Surrogate-model predictions

ML-HSE06 gives Re on Mo's site next to interstitial Ni in bulk 2H-MoS2 a binding energy, neutral complex from neutral partners of 0.09 eV.